Task: estimate the ML-r²SCAN+rVV10 result for N4H12Cl4S2Pb (space group P21/c).
Answer: effective mass of electrons 0.60 m_e

Q: What does ML-HSE06 on a learned potential's paths give for migration of the Zr interstitial in KLiZrS3 (space group P21/m) (ion charge: 2, path: the easiest)?
A: The diffusion energy barrier is 1.26 eV.

Task: estimate the ML-r²SCAN result for a-Si-Al-O-N (cation ratio Si:Al = 67:33, N/(N+O) = 0.63) (remark: a learned potential made the glass).
Answer: ε_s 8.2

Task: estimate the ML-r²SCAN result for Sc15FeO16(O2)8 (space group P21/c).
Answer: formation energy per atom -3.06 eV per atom

Q: What does ML-r²SCAN give for K6TbCe4YS12 (space group P21212)?
A: The average LTC at room temperature excluding isotope scattering, from r2SCAN Boltzmann transport calculations is 2.06 W/(m·K).

Q: What does ML-r²SCAN with hybrid band edges give for a-Hf0.9Al0.1O1.95/Ge (remark: a learned potential made the glass; this method failed a lab check)?
A: The E_c(Hf0.9Al0.1O1.95) - E_c(Ge) is 2.75 eV.

Task: estimate the ML-G0W0 with spin-orbit coupling result for MgAl2Te2Se2 (space group C2).
Answer: predicted bandgap 3.49 eV

Task: estimate the ML-GGA-PBEsol result for Ti2V3Ga (space group P63/mmc).
Answer: predicted bandgap 0.00 eV

Task: estimate the ML-HSE06 result for the Ga_i defect in LaNp3GaRh3Se8 (space group R-3m) (remark: further charges may be stable).
Answer: (+/0) CTL above the VBM 0.69 eV

Q: What does an ML model of the study of adsorption in HSE06+D4 (starting from r²SCAN's structures) give for the (010) facet of Hf2Zr7Sn3HgN11 (space group Cm)?
A: The O adsorption energy (HSE06+D4) is -0.20 eV.

Q: What does ML-r²SCAN with HSE06 band edges give for the W_Sb defect in monoclinic Ba2BiSbO6 (under the most favorable growth conditions for the defect) (remark: further charges may be stable)?
A: The energy of defect formation with the Fermi level at the gap centre is 0.84 eV.

Q: What does ML-r²SCAN+rVV10 with HSE06 band edges give for TbZn(100) on top of SrBi2Ta2O9(100) (remark: this method failed a lab check; 4f levels left out)?
A: The n-SBH is 0.60 eV.

Task: estimate the ML-r²SCAN result for CaTiO4 (space group Pbcn).
Answer: hole effective mass m_h* 3.01 m_e

Task: estimate the ML-r²SCAN result for the (0001) facet of NiCu2Be8Zn (space group R3m).
Answer: surface energy per unit area 2.18 J m-2

Task: estimate the ML-r²SCAN+rVV10 result for the interface between Pt(111) and V-terminated V2AlC(0001) (211 MAX structure) (remark: this method failed a lab check).
Answer: work of separation W_sep 6.10 J m-2

Q: What does ML-r²SCAN give for Ti2Nb (space group Pmm2)?
A: The compression modulus is 126 GPa.

Task: estimate the ML-r²SCAN result for the (001) facet of Cs8OI3Br3 (space group P1).
Answer: surface energy per unit area 0.10 J m-2

Q: What does ML-r²SCAN+rVV10 with HSE06 band edges give for Pm-3m Pd3Sn(100) on Pa-3 FeS2(100) (remark: this method failed a lab check)?
A: The n-SBH is 0.50 eV.

Task: estimate the ML-r²SCAN with HSE06 band edges result for ScZn on In2AsP(001) (remark: this method failed a lab check).
Answer: n-SBH -0.23 eV

Task: estimate the ML-r²SCAN result for amorphous Fe–Ni–B alloy (65 at.% Fe, 14 at.% Ni and 21 at.% B) (remark: a learned potential made the glass; the modulus is about 15% above a fully relaxed glass's).
Answer: elastic modulus (E) 171 GPa

Q: What does an ML model of the study of a defect (r²SCAN, against HSE06's band edges) give for interstitial H in BaAg2S2 (space group P-3m1) (remark: further charges may be stable)?
A: The defect formation energy E_f (E_F at midgap, most favorable chemical potentials) is 1.32 eV.

Q: What does ML-r²SCAN give for the neutral Va_N defect in Na28Zr17N32 (space group Cm) (nitrogen-rich environment)?
A: The ΔE_f is 2.32 eV.

Q: What does ML-HSE06 give for Sr3IrAsH5 (space group P-6)?
A: The predicted bandgap is 1.22 eV.

Task: estimate the ML-r²SCAN+rVV10 result for ZrO3F (space group I-4).
Answer: hole effective mass m_h* 4.7 m_e

Task: estimate the ML-r²SCAN+rVV10 with HSE06 band edges result for H vacancy in C15H18P2O2Se (space group P-1) (remark: further charges may be stable).
Answer: acceptor ionization energy (0/−) 2.91 eV

Q: What does ML-r²SCAN give for BiAlTeO6 (space group P312)?
A: The electronic dielectric constant is 4.42.

Task: estimate the ML-r²SCAN+rVV10 result for amorphous Mo81Zn14Al5 oxide (remark: a learned potential made the glass).
Answer: density (d) 4.69 g/cm3

Q: What does ML-HSE06 give for the (001) facet of Rb2PtC2 (space group P4122) (from the bulk band edges)?
A: The E_vac − E_VBM is 2.00 eV.

Q: What does an ML model of the study of adsorption in HSE06+D4 (starting from r²SCAN+rVV10's structures) give for the (110) surface of TlAlTe2 (space group I-42d)?
A: The adsorption energy E_ads of CO calculated using HSE06 with the D4 dispersion correction is -0.43 eV.

Task: estimate the ML-r²SCAN result for Ba as a dilute alloying solute in Pd.
Answer: heat of solution with respect to the pure elemental solute 0.56 eV

Task: estimate the ML-r²SCAN result for a-HfO2 with a crystalline Nb3HfC4 overlayer (remark: a learned potential made the glass; this method failed a lab check).
Answer: effective work function 4.11 eV

Task: estimate the ML-r²SCAN with HSE06 band edges result for interstitial Ti in Na4Ca2TiP4 (space group Cc) (remark: further charges may be stable).
Answer: (+/0) CTL above the VBM 1.65 eV